These notes report only estimates from a machine-learned model of what the named methods would give, not calculations or measurements. Some random noise has been added.

The ML-predicted r2SCAN segregation energy (dopant energy at the best interface site minus that inside the semiconductor) for the PdSi/SiGe(110) heterointerface hosting N substituting for Si (remark: an idealized interface) is -2.8 eV.
Based on ML-predicted HSE06, the pair binding energy for a defect pair in SiGe, ordered as zinc blende (the real alloy is random) with Nb on the Si sublattice next to the Li interstitial (remark: all defects neutral) is estimated at 0.8 eV.
ML-predicted HSE06 puts the total association energy (energy released when the vacancy and all dopants come together, all species neutral) for the Te3AsV complex in germanium at 8.5 eV.
The ML-predicted r2SCAN number for the relaxed work of separation of the Al(111)-on-molybdenum disilicide-type MoSi2(101) interface carrying 4.9 H atoms per square nanometre (remark: not checked against measurements) is 1.5 J/m².
For a single Ti interstitial at the Ta2Co (relaxed from COD 1524529)/Si(111) interface (remark: an idealized interface), the bulk-to-interface segregation energy at the ML-predicted r2SCAN level of theory is about -2.8 eV.
For the relaxed work of separation for the Re(0001)/Ta-ended Ta2B(001) (CuAl2 structure) boundary decorated with 0.87 ML of Cl (remark: this method has passed no lab check, and failed one on pairs that react), the ML-predicted r2SCAN+rVV10 value is 1.5 J/m2.
As for an extra vanadium atom between lattice sites adjacent to the Br_O substitutional defect in LaAlO3, the neutral-pair binding energy (positive when the pair is more stable than its separate neutral parts) with ML-predicted HSE06 comes out at 0.1 eV.
Result for the Pt3Sn/Si(001) interface with an interstitial Na atom (remark: an idealized interface), ML-predicted r2SCAN level, bulk-to-interface segregation energy: -2.79 eV.
When Al2O3 (C2/m) containing one In atom in place of a host Al atom and interstitial Nb as nearest neighbours is treated with ML-predicted HSE06, the binding energy (cost of moving the two defects far apart, all species neutral) is 1.3 eV.
The table lists the ML-predicted r2SCAN work of separation (relaxed, with the impurity staying on whichever surface gives the lower energy) for the Bi(0001)/baddeleyite-type ZrO2(-111) boundary decorated with 5.3 Mg atoms per square nanometre (remark: not checked against measurements) as 0.5 J/m2.
The ML-predicted HSE06 prediction for the binding energy (drop in energy from two distant neutral defects to one neutral pair) of the O monovacancy adjacent to vanadium on the Al sublattice in Al2O3 (R-3c) is 1.3 eV.
At the ML-predicted HSE06 level, the pair binding energy (energy of the isolated neutral defects minus that of the neutral pair) for the nearest-neighbour configuration of In occupying one Al site and the N-on-O substitution in Al2O3 (C2/m) is about 0.4 eV.
System: bulk 2H-MoS2 containing an extra Cr atom between lattice sites and one vanadium atom in place of a host Mo atom as nearest neighbours; functional: ML-predicted HSE06; binding energy (drop in energy from two distant neutral defects to one neutral pair): about 1.73 eV.
Evaluating the interface segregation energy for Ga substituting for Si at the plane of contact between HfN and Si(001) (remark: an idealized interface) with ML-predicted r2SCAN gives about -0.58 eV.
For a defect pair in rhombohedral LaAlO3 with the La monovacancy next to C on the La sublattice, the binding energy (cost of moving the two defects far apart, all species neutral) expected from ML-predicted HSE06 is 4.3 eV.
